These calculated values have been blurred a little, so none is exact.

Here the segregation energy from the bulk for substitutional Al on Si site 1 of plane 2, with 4 Si nearest neighbors, in sample 2 of an amorphous Ti0.33Si0.67 contact to Si is given by approximate r²SCAN (Ansatz, unrelaxed) as about -0.43 eV.
Estimated segregation energy from the bulk for the P_Si point defect with 3 Ti, 1 Ge and 2 Si neighbours in amorphous Ti0.50(Si,Ge)0.50 at its contact with the Si0.5Ge0.5 substrate (site 3 of sample 17) (approximate r²SCAN (VASP, relaxed, k points: 4)): about -1.0 eV.
System: substitutional B on Si site 4 (2 Hf and 4 Si neighbors) in layer 2 of the a-Hf0.50Si0.50/Si interface (sample 3); functional: approximate HSE06 + spin-orbit coupling; segregation energy from the bulk: about -1.5 eV.
Question: For substitutional Sb at the Ge site with 1 Ti and 3 Si neighbours (site 3) in the amorphous layer of the a-Ti0.50(Si,Ge)0.50/Si0.5Ge0.5 contact (sample 7), what is the segregation energy from the bulk in approximate HSE06 + spin-orbit coupling? Answer: about -1.4 eV.
For carbon replacing silicon at site 1 (surrounded by 2 Ge and 2 Si) in atomic layer 4 of sample 1 of an amorphous Ti0.62(Si,Ge)0.38 contact on Si0.5Ge0.5, we find the approximate r²SCAN (VASP, relaxed, cells: 4) segregation energy from the bulk to be -0.1 eV.
